Provenance: each value below was estimated by a machine-learned model emulating the named method, and none was calculated or measured. Some random noise has been added.

Evaluating the relaxed work of separation for the Ag(111)/IrO2(100) boundary decorated with 2.8 atoms of F per square nanometre (remark: this method has passed no lab check, and failed one on pairs that react) with estimated r2SCAN+rVV10 gives 2.1 J/m^2.
We consider an extra B atom between lattice sites added to the vacancy-centred SeV cluster in Si, for which the estimated HSE06 hybrid DFT trap binding energy (last interstitial only, all species neutral, positive if trapped) is 5.9 eV.
The estimated r2SCAN meta-GGA relaxed work of adhesion for baddeleyite-type ZrO2(-111) covered first with Al at a dose of 1.3e15 cm^-2 and then with CoAl(110) (remark: not checked against measurements) is about 0.84 J/m^2.
Going by estimated r2SCAN meta-GGA, the interfacial segregation energy for interstitial C located at the SiGe(110)/TaB2 boundary (remark: an idealized interface) should be about -1.94 eV.
Next is the Pt–Ba complex (Pt_i–Ba_Hf) in ordered Hf0.5Zr0.5O2 (Pc, chemically ordered alloy), where estimated HSE06 hybrid DFT puts the E_bind (> 0 is attractive) for neutral defects at about 5.5 eV.
We consider AgMg(110) on Si-ended Ti3SiC2(0001) with 7.8e14 atoms/cm² of Mg trapped beneath the film (remark: not checked against measurements), for which the estimated r2SCAN meta-GGA relaxed work of separation is 1.5 J/m^2.
What does estimated HSE06 hybrid DFT give for the binding energy (positive if they attract) (between neutral defects) of the F_O-Coᵢ complex in rutile tin dioxide (P4₂/mnm)? -0.23 eV.
At the estimated HSE06 hybrid DFT level, the interstitial detachment energy (cost of moving the added interstitial far from the cluster, all species neutral) for the Cl_i defect trapped by the dopant-decorated vacancy SV in Si-I is 3.91 eV.
For Y(0001) deposited over Cl at a coverage of 1.10 ML on YF3(010) (remark: not checked against measurements), the separation energy per unit area (after relaxation, impurity kept on the side that minimizes the energy) at the estimated r2SCAN meta-GGA level of theory is 0.1 J/m^2.
The table lists the estimated HSE06 hybrid DFT E<sub>bind</sub> for neutral defects (positive means attraction) for a Be–Al defect pair (Be<sub>Ge</sub>–Al<sub>Si</sub>) in zincblende Si<sub>0.5</sub>Ge<sub>0.5</sub> (an ordered alloy) as 0.29 eV.
Density functional theory with estimated HSE06 hybrid DFT puts the pair binding energy for neutral pair from neutral constituents (energy cost of separating the pair) for H at an interstitial site complexed with C incorporated on the O sublattice (H<sub>i</sub>–C<sub>O</sub>) in monoclinic ordered Hf<sub>0.5</sub>Zr<sub>0.5</sub>O<sub>2</sub> (#7, chemically ordered alloy) at 3.56 eV.
According to estimated HSE06 hybrid DFT, the Eb (energy released on pairing) for neutral pair from neutral constituents for C on N's site next to Sr on B's site in BN (F-43m) equals about 0.7 eV.
We consider P-site Bi next to a Ni interstitial (Bi_P–Ni_i) in zinc-blende gallium phosphide, for which the estimated HSE06 hybrid DFT binding energy (neutral defects, positive means attraction) is about 0.20 eV.
